- SrLa$_{2}$Ga$_{5}$Ir$_{3}$Rh$_{2}$ (space group R-3m): ML-r2SCAN resistivity times mean free path along worst axis 40.7 ×10⁻¹⁶ Ω m²
- cubic InSb(100)/hexagonal GaN(10-10) heterostructure: ML-r2SCAN+rVV10 with HSE06 band edges conduction offset (film less substrate) -1.17 eV
- CuSc$_{2}$Sn$_{4}$ (space group Fd-3m): ML-r2SCAN largest atomic moment 0.183 μB
- Te3SO8 (space group P-1): ML-HSE06 refractive index 2.03
- LaPdAgSn$_{2}$ (space group P2$_{1}$/m): ML-r2SCAN least unscreened plasma energy over polarisations 4.18 eV
- BeHfN$_{2}$ (space group R-3m): ML-r2SCAN Young's modulus 218 GPa
- Mn$_{4}$Co$_{6}$MoRu$_{6}$N (space group Fm-3m): ML-r2SCAN interband ε2 (3 eV) 24.1
- Ni(001) on Nb2C(01−11) (anti-CdI2 structure): ML-r2SCAN+rVV10 (remark: this method failed a lab check) work of adhesion (at most twice the metal's surface energy) 4.29 J/m²